{"formula": "ZnV2O4", "sg": "#11", "xc": "ML-r2SCAN+U and HSE06", "reflectance below the gap": 0.133}
{"formula": "Ba2ThMgTeSe2O13", "sg": "#2", "xc": "ML-HSE06 hybrid DFT", "reflectance below the gap": 0.081}